Estimated by a model fitted to DFT

a cubic VN(100)/tetragonal TiAl(001) stack was studied in ML-r2SCAN+rVV10, where its work of separation equals 4.91 J/m².
Within ML-r2SCAN+rVV10, P4/nmm BaHCl(001) on P6222 CrSi2(10-10) is found to have a work of separation of 0.73 J/m².